Predictions of a model fitted to DFT

Calculations on Al2 F7 (space group R3m) with ML-HSE06 hybrid DFT yield an electronic permittivity of 1.86.
With ML-r2SCAN meta-GGA, we obtain for Ca2 P2 Sr1 (space group P-3m1) a mean lattice thermal conductivity with one isotope of each element at 300 K by the Boltzmann equation in r2SCAN of 4.0 W/(m K).
With ML-r2SCAN+rVV10, we obtain for Hf3 Mn4 N20 Sr8 Ti1 (space group R3) an energy of formation of -1.15 eV/atom.
With ML-r2SCAN+U, we obtain for Cu2 O5 V1 (space group C2/c) (at 300 kelvin) an isotopically pure lattice thermal conductivity of 4.1 W/(m K).
Calculations on the Cu3W–a-Al2O3 interface with ML-r2SCAN meta-GGA (remark: a learned potential made the glass) yield a unrelaxed work of separation of 1.17 J/m².
With ML-PBEsol+U, we obtain for P1 Pt1 S3 (space group C2/m) a static permittivity of 9.1.
With ML-r2SCAN+rVV10 with HSE06 band edges, we obtain for a tungsten(110) coating on potassium magnesium fluoride (110) an electron barrier of 3.19 eV.
Calculations on the (001) surface of CsLi2As (space group Pmmn) with ML-r2SCAN+rVV10 yield an ionization energy of 1.45 eV.
Calculations on Al2 Ge1 Th1 (001) (space group I-4m2) with ML-DFT-LDA yield a work function of 3.97 eV.
Calculations on Ho1 Mg2 O6 Ta1 (space group P21/c) with ML-r2SCAN meta-GGA yield a static permittivity of 29.2.
With ML-r2SCAN meta-GGA, we obtain for gamma-ZrNiH3 (010) a surface energy of 1.12 J/m2.
Calculations on melt-quenched amorphous Ge-S-Te (23 at.% S and 20 at.% Te, balance Ge) with ML-r2SCAN+rVV10 (remark: a learned potential made the glass) yield a density of 4.72 g/cm³.